Estimates for ideal, clean interfaces

ML-predicted r2SCAN+rVV10 predicts that Im-3m K(100) on Fd-3m TiW(111) [bcc (111)] has a work of separation of 0.85 J/m2. ML-predicted r2SCAN+rVV10 gives Sc2Si2O7(010) covered by AuSn(10-11) (remark: this method failed a lab check: work of separation) a work of separation of 0.91 J/m2. ML-predicted r2SCAN+rVV10 predicts that Cmc21 Mg2PN3(100) on P21/c HfO2(11-1) has a work of separation of 1.2 J/m2. ML-predicted r2SCAN+rVV10 gives ZrS2(0001) covered by VRh3(100) (remark: this method failed a lab check: work of separation) a work of separation of 2 J/m2. ML-predicted r2SCAN+rVV10 predicts that BaAgP(10-12) covered by NbB(001) (remark: this method failed a lab check: work of separation) has a work of separation of 2.12 J/m2. ML-predicted r2SCAN+rVV10 predicts that LiPd(10-11) covered by NiMnSb(111) has a work of separation of 2.67 J/m2. ML-predicted r2SCAN+rVV10 predicts that R-3c Zr3O(0001) on P63/mmc La(0001) has a work of separation of 2.49 J/m2. ML-predicted r2SCAN+rVV10 gives HoS(100) covered by Ti8C5(01-12) a work of separation of 1.7 J/m2. ML-predicted r2SCAN+rVV10 gives TbNiSb(110) covered by WC(10-10) (remark: this method failed a lab check: work of separation) a work of separation of 2.95 J/m2. ML-predicted r2SCAN+rVV10 gives Cr2O3(0001) covered by Sb2Te2Se(0001) a work of separation of 0.51 J/m2. ML-predicted r2SCAN+rVV10 gives Ba2BiSbO6(10-11) covered by Ti2C(111) (remark: this method failed a lab check: work of separation) a work of separation of 4.19 J/m2. ML-predicted r2SCAN+rVV10 gives IrO2(110) covered by PtAl(100) a work of separation of 2.4 J/m2. ML-predicted r2SCAN+rVV10 predicts that ThTe(110) covered by Re(0001) has a work of separation of 2.79 J/m2. ML-predicted r2SCAN+rVV10 gives P6/mmm AlB2(0001) on P6/mmm TiB2(10-11) a work of separation of 3.44 J/m2. ML-predicted r2SCAN+rVV10 gives InAs(100) covered by cubic CdS(110) a work of separation of 0.78 J/m2. ML-predicted r2SCAN+rVV10 gives CaZrO3(010) covered by BaSrTi2O6(110) [perovskite (100)] a work of separation of 2.97 J/m2. ML-predicted r2SCAN+rVV10 gives I41/amd YSi2(001) on R-3m RbHoS2(11-20) (remark: this method failed a lab check: work of separation) a work of separation of 0.68 J/m2. ML-predicted r2SCAN+rVV10 predicts that TlF(100) covered by CdGeAs2(100) has a work of separation of 0.3 J/m2. ML-predicted r2SCAN+rVV10 predicts that WN(10-10) covered by Cu(100) has a work of separation of 2.2 J/m2. ML-predicted r2SCAN+rVV10 gives Hf5Te4(100) covered by VH2(110) a work of separation of 1.02 J/m2. ML-predicted r2SCAN+rVV10 gives RbTmO2(0001) covered by Ti3InN(111) (remark: this method failed a lab check: work of separation) a work of separation of 0.47 J/m2. ML-predicted r2SCAN+rVV10 predicts that TiIr3(110) covered by Ni2Si(100) has a work of separation of 5.15 J/m2. ML-predicted r2SCAN+rVV10 gives Pnma Ir2Si(001) on C2/m Nb6C5(11-1) a work of separation of 4.47 J/m2. ML-predicted r2SCAN+rVV10 gives Ti2C(100) covered by Fe(110) a work of separation of 3.88 J/m2.